Output of a DFT surrogate for possibly hypothetical materials (not calculations).

ML-r²SCAN predicts that a neutral O vacancy in Sr2Ag2O3 [C2/m] (O-rich) has a formation energy E_f of 2.73 eV.